Formula	Symmetry	System	Theory	Remark	Result
RbAgGe₂Cl₆	#166	-	ML-r²SCAN	-	elastic shear modulus 6 GPa
crystalline TiVC2 on amorphous ZrO2 with 7 O/nm² between them	-	-	ML-r²SCAN	a learned potential made the glass	unrelaxed work of separation 3.5 J/m^2
ZnCd₃Te₄	#115	Te_{Zn}	ML-DD-RSH-CAM	further charges may be stable	ε(0/1+) − Ev 0.5 eV
junction between Hg₀.₁₈₇₅Zn₀.₂₅Cd₀.₄₃₇₅Mg₀.₁₂₅Te and Hg₀.₄₃₇₅Cd₀.₅Mg₀.₀₆₂₅Te (substrate: CdTe(001))	-	-	ML-HSE06 with spin–orbit coupling	this method failed a lab check	CBO (Hg₀.₄₃₇₅Cd₀.₅Mg₀.₀₆₂₅Te − Hg₀.₁₈₇₅Zn₀.₂₅Cd₀.₄₃₇₅Mg₀.₁₂₅Te) -0.4 eV